Calculated results with some random noise added

crystal	space group	system	functional	remark	result
HfZrO4	Pc	nearest-neighbor pair of interstitial H and F replacing an O atom, an ordered alloy	approximate HSE06	-	CBM-referenced depth of ε(+2/0) 2.51 eV
o-HfO2	Pca21	hydrogen atom at an interstitial site beside a strontium atom occupying a hafnium site	approximate HSE06	the host may rearrange around Sr_Hf–H_i(+2); the host may rearrange around Sr_Hf–H_i(+1)	CBM-referenced depth of ε(+2/+1) 5.5 eV
rutile GeO2	-	As on Ge's site next to a vacancy of Ge	approximate HSE06	As_Ge–v_Ge(+1) can rearrange into a lower defect; the host may rearrange around As_Ge–v_Ge(+1); the host may rearrange around As_Ge–v_Ge(0); As_Ge–v_Ge can rearrange into a lower defect	transition level below conduction band (+1/0) 2.92 eV
monoclinic ZrO2	-	complex of yttrium on the zirconium site and an oxygen vacancy	approximate HSE06	-	depth of the 0/-1 level below the CBM 1.15 eV
rock-salt MgO	-	1NN complex of Sc occupying one Mg site with N occupying one O site	approximate HSE06	-	CBM-referenced depth of ε(+2/+1) 6.4 eV